Surrogate-model predictions

We ran estimated r²SCAN+rVV10 on Fm-3m NdTe(100) on I-4 Ni3P(110) and found that its work of separation is 1.83 J/m^2.
We ran estimated r²SCAN+rVV10 on Sc(0001) on SiO2(101) (α-cristobalite structure) (remark: this method failed a lab check: a work of adhesion's change between two substrates) and found that its work of separation is 1.57 J/m^2.
When the interface between Ga(010) and BN(110) (zinc blende structure) is calculated with estimated r²SCAN+rVV10 (remark: this method failed its lab check), the work of separation is 0.76 J/m^2.
When Fm-3m ThSe(100) on P63/mmc AgAlO2(10-10) is calculated with estimated r²SCAN+rVV10 (remark: this method failed a lab check: work of separation), the work of separation is 1.67 J/m^2.
When a film of cubic Mo₃Si(110) on cubic YZn(100) is calculated with estimated r²SCAN+rVV10, the work of separation is 4 J/m^2.
We ran estimated r²SCAN+rVV10 on a film of tetragonal Mo₃B₂(100) on cubic Li₂Se(110) (remark: this method failed a lab check: work of separation) and found that its work of separation is 1.65 J/m^2.
When a film of α-Ti₃SiC₂(0001) on rhombohedral RbLaSe₂(101̄4) is calculated with estimated r²SCAN+rVV10 (remark: this method failed a lab check: work of separation), the work of separation is 1.43 J/m^2.
We ran estimated r²SCAN+rVV10 on Fm-3m Ir2P(111) on P63/m Nb3Se4(10-10) and found that its work of separation is 1.98 J/m^2.
We ran estimated r²SCAN+rVV10 on F-43m ZnTe(110) on Fd-3m La2Hf2O7(110) and found that its work of separation is 0.48 J/m^2.
We ran estimated r²SCAN+rVV10 on a film of trigonal MgBr₂(0001) on cubic BeS(111)A and found that its work of separation is 0.22 J/m^2.
We ran estimated r²SCAN+rVV10 on Pm-3m FeNi3(100) on Pnma Ca2Sn(100) (remark: this method failed a lab check: work of separation) and found that its work of separation is 1.9 J/m^2.
We ran estimated r²SCAN+rVV10 on a film of hexagonal Ti(101̄0) on rhombohedral SrZrN₂(101̄4) (remark: this method failed a lab check: work of separation) and found that its work of separation is 2.57 J/m^2.